Tl gate on amorphous Al2O3, with 7 interfacial O atoms per nm² | ML-r2SCAN (remark: a learned potential made the glass; this method failed a lab check) | metal gate effective work function 5.05 eV
TiBiTe2Pd10 (space group Fmmm, orthorhombic) | ML-r2SCAN | G 28.1 GPa